Machine-learning estimates.

With ML-r2SCAN, we obtain for a dilute Ba dopant in Ir (Fm-3m, no. 225) a heat of solution from its element of 5.51 eV.

With ML-r2SCAN, we obtain for a dilute Si dopant in fcc Cu a heat of solution from its element of -0.22 eV.

Calculations on a dilute Cu dopant in C (R-3m, no. 166) with ML-r²SCAN+rVV10 yield a heat of solution from its element of 6.78 eV.

With ML-r2SCAN, we obtain for a dilute Si dopant in Mg (P6_3/mmc, no. 194) a heat of solution from its element of 0.08 eV.

With ML-r²SCAN+rVV10, we obtain for a dilute Mo dopant in As (R-3m, no. 166) a heat of solution from its element of 1.40 eV.

Calculations on a dilute W solute in Bi (R-3m) with ML-r²SCAN+rVV10 yield a heat of solution from its element of 3.96 eV.

With ML-r2SCAN, we obtain for a dilute S dopant in Ag (P6_3/mmc, no. 194) a heat of solution from its element of 0.35 eV.

Calculations on a dilute Al solute in Pd (Fm-3m) with ML-r2SCAN yield a heat of solution from its element of -2.68 eV.

With ML-r2SCAN, we obtain for a dilute Se dopant in face-centered cubic Pt a heat of solution from its element of 1.38 eV.

Calculations on a dilute La dopant in A15 W with ML-r2SCAN yield a heat of solution from its element of 5.23 eV.

With ML-r2SCAN, we obtain for a dilute Ag solute in Nb (Im-3m) a heat of solution from its element of 0.70 eV.